Estimated by a model fitted to DFT

Within surrogate r2SCAN+rVV10, Aem2 Ta3S2(010) on I4/mmm In(001) is found to have an ideal work of separation of 0.48 J/m2. iridium oxide (110) (P4<sub>2</sub>/mnm) on tungsten disilicide (101) (I4/mmm) was studied in surrogate r2SCAN+rVV10, where its ideal work of separation equals 2.98 J/m2. Within surrogate r2SCAN+rVV10, P4/mmm CuAu(001) on I4/mcm Zr2Ni(110) is found to have an ideal work of separation of 3.86 J/m2. Within surrogate r2SCAN+rVV10, tungsten(111) (Pm-3n) on lanthanum oxide (0001) (P-3m1) (remark: this method failed a lab check: work of separation) is found to have an ideal work of separation of 2.84 J/m2. Within surrogate r2SCAN+rVV10, Ta<sub>4</sub>N<sub>5</sub>(100) (I4/m) on BaMg<sub>2</sub>P<sub>2</sub>(10-11) (P-3m1) (remark: this method failed a lab check: work of separation) is found to have an ideal work of separation of 1.32 J/m2. YIr<sub>2</sub>(110) (Fd-3m) on Ba<sub>3</sub>SnO(110) (Pm-3m) was studied in surrogate r2SCAN+rVV10, where its ideal work of separation equals 1.96 J/m2. zirconium monosilicide (210) with a rhodium(001) overlayer was studied in surrogate r2SCAN+rVV10 (remark: this method has passed no lab check, and failed one on pairs that react), where its ideal work of separation equals 5.04 J/m2. copper germanium telluride (121) (Imm2) on rhenium(0001) (P6<sub>3</sub>/mmc) was studied in surrogate r2SCAN+rVV10, where its ideal work of separation equals 2.41 J/m2. molybdenum digermanide (101) (Pnma) on sodium(110) (Im-3m) was studied in surrogate r2SCAN+rVV10, where its ideal work of separation equals 1.42 J/m2. lanthanum gallate (120) with a hafnium(0001) overlayer was studied in surrogate r2SCAN+rVV10 (remark: this method failed a lab check: a work of adhesion's change between two substrates), where its ideal work of separation equals 2.94 J/m2. Ni<sub>3</sub>Ge(110) (Pm-3m) on magnesium iodide (0001) (P-3m1) was studied in surrogate r2SCAN+rVV10 (remark: this method failed a lab check: work of separation), where its ideal work of separation equals 0.84 J/m2. Pm-3m TiRe(100) on P4132 Nb3Al2C(100) was studied in surrogate r2SCAN+rVV10, where its ideal work of separation equals 6 J/m2. Within surrogate r2SCAN+rVV10, zirconium(10-10) (P6<sub>3</sub>/mmc) on ditantalum silicide (211) (I4/mcm) is found to have an ideal work of separation of 3.92 J/m2. chromium monoboride (021) (Cmcm) on YCu<sub>5</sub>(0001) (P6/mmm) was studied in surrogate r2SCAN+rVV10, where its ideal work of separation equals 5.05 J/m2. Within surrogate r2SCAN+rVV10, titanium monosilicide (210) (Pnma) on palladium(111) (Fm-3m) is found to have an ideal work of separation of 4.25 J/m2. Within surrogate r2SCAN+rVV10, Zr-ended calcium zirconate (010) with a barium(110) overlayer (remark: this method failed a lab check: a work of adhesion's change between two substrates) is found to have an ideal work of separation of 1.15 J/m2. Within surrogate r2SCAN+rVV10, Cmcm SrSn(001) on Fm-3m LaTe(100) is found to have an ideal work of separation of 0.9 J/m2. Within surrogate r2SCAN+rVV10, Co<sub>2</sub>Al<sub>9</sub>(001) (P2<sub>1</sub>/c) on lanthanum monosulfide (100) (Fm-3m) is found to have an ideal work of separation of 1.55 J/m2. Mo<sub>5</sub>Ge<sub>3</sub>(100) (I4/mcm) on strontium selenide (100) (Fm-3m) was studied in surrogate r2SCAN+rVV10 (remark: this method failed a lab check: work of separation), where its ideal work of separation equals 1.13 J/m2. AlGaN<sub>2</sub>(010) (Pmc2<sub>1</sub>) [wurtzite (10-10)] on Ba<sub>3</sub>P<sub>4</sub>(010) (Fdd2) was studied in surrogate r2SCAN+rVV10, where its ideal work of separation equals 1.07 J/m2. Within surrogate r2SCAN+rVV10, magnesium diboride (0001) (P6/mmm) on titanium digermanide (111) (Fddd) is found to have an ideal work of separation of 2.97 J/m2. Within surrogate r2SCAN+rVV10, chrome carbide (001) (Pnma) on NdCd(110) (Pm-3m) is found to have an ideal work of separation of 3.21 J/m2. barium zirconate (110) (Pm-3m) on indium fluoride (01-12) (R-3c) was studied in surrogate r2SCAN+rVV10, where its ideal work of separation equals 2.13 J/m2. rubidium oxide (111) (Fm-3m) on cesium chloride (110) (Pm-3m) was studied in surrogate r2SCAN+rVV10, where its ideal work of separation equals 0.23 J/m2.